Surrogate-model predictions

- ZrRu(111) on a TiAl(110) substrate: surrogate r2SCAN+rVV10 W_sep 4.02 J m-2
- Fm-3m ZrN(100) on P-3m1 MgBr2(0001): surrogate r2SCAN+rVV10 (remark: this method failed a lab check: work of separation) W_sep 0.6 J m-2
- Mo3B2(110) on a TiB(210) substrate: surrogate r2SCAN+rVV10 W_sep 5.37 J m-2
- Nb5B6(010) on a PrHg(110) substrate: surrogate r2SCAN+rVV10 W_sep 2.9 J m-2
- Au(001)/Ta2O5(111): surrogate r2SCAN+rVV10 (remark: this method failed a lab check: a work of adhesion's change between two substrates) W_sep 0.57 J m-2
- NaYS2(10-14) on a SrHCl(001) substrate: surrogate r2SCAN+rVV10 W_sep 0.76 J m-2
- V3Si(110) on a MgWO4(010) substrate: surrogate r2SCAN+rVV10 (remark: this method failed a lab check: work of separation) W_sep 1.97 J m-2
- Ni2Si(100) on a Zr3AlN(001) substrate: surrogate r2SCAN+rVV10 W_sep 4.04 J m-2
- YNbO4(22-1) on a SrMg2As2(0001) substrate: surrogate r2SCAN+rVV10 W_sep 0.97 J m-2
- NiSi2(111) on a NbGe2(10-10) substrate: surrogate r2SCAN+rVV10 W_sep 2.44 J m-2
- I4/mmm CaO2(001) on I-42d SiO2(101): surrogate r2SCAN+rVV10 W_sep 0.7 J m-2
- LuIr2(100) on a Ti6Ge5(010) substrate: surrogate r2SCAN+rVV10 W_sep 3.88 J m-2
- RuB2(110) on a ZnGa2S4(100) substrate: surrogate r2SCAN+rVV10 (remark: this method failed a lab check: work of separation) W_sep 1.09 J m-2
- Pm-3m CoGa(110) on Pm-3m Ca3SnO(110): surrogate r2SCAN+rVV10 (remark: this method failed a lab check: work of separation) W_sep 1.36 J m-2
- Fm-3m HoN(100) on R-3c RhF3(10-14): surrogate r2SCAN+rVV10 W_sep 2.78 J m-2
- Cmcm YGe3(010) on Fm-3m Li2S(110): surrogate r2SCAN+rVV10 (remark: this method failed a lab check: work of separation) W_sep 1.14 J m-2